Machine-learning estimates, not calculations

Pm(0001) [P6_3/mmc]/tantalum nitride (100) [Fm-3m] interface; surrogate r2SCAN+rVV10; work of separation 2.45 J/m²